Rh2HfIn (space group I4/mmm) by ML-r²SCAN -> reflectance at 633 nm 50.5 %
Nb3O13PSr7 (space group P-6) by ML-r2SCAN+rVV10 shifted to the HSE06 gap -> νd 13.1
AlAuMnPd (space group Pmmm) by ML-r²SCAN -> lowest plasma frequency ωp 5.47 eV
InIrPr (space group P-62m) by ML-r²SCAN -> Debye temperature θD 213 K